# Surrogate-model predictions for known or invented materials (not calculations)

According to ML-DFT (r2SCAN), the (0001) surface of MgSi8C8 in R-3m has an IP of 3.51 eV.
According to ML-r2SCAN+rVV10, RbMg4P3 in R-3m has an estimated electronic band gap of 1.61 eV.
According to ML-r2SCAN+rVV10, LuI2·2H2O in Pbcn (remark: without LO-TO splitting) has a highest Γ-point phonon frequency of 3775 cm^-1.
At the ML-r2SCAN+rVV10 level, the KCl(110)–Be(0001) interface (remark: this method failed a lab check) shows a separation work of 0.27 J/m2.
At the ML-r2SCAN+rVV10 level, Ba4AsSe3 in I4/mmm shows an estimated electronic band gap of 0.00 eV.
At the ML-r2SCAN+rVV10 level, Ru2Si(001) in I4/mcm shows an E_vac − EF of 4.80 eV.
According to ML-r2SCAN+D3, a-Ge0.12As0.3Te0.34Se0.24 (remark: a learned potential made the glass) has a formation energy per atom (ΔEf) of 0.03 eV atom⁻¹.
According to ML-G0W0 with spin-orbit coupling, GaTlSi2O6 in P1 has an estimated electronic band gap of 6.48 eV.